PbTi0.25Ge0.75O3/Ba0.5Pb0.5TiO3 on PbHfO3(001)
functional: an ML model of a dielectric-dependent hybrid + SOC
remark: this method failed a lab check
electron barrier from the first layer into the second: 0.06 eV

Y2MgNiO6 [P2_1/c]
functional: ML-r²SCAN and HSE06
static permittivity: 15.4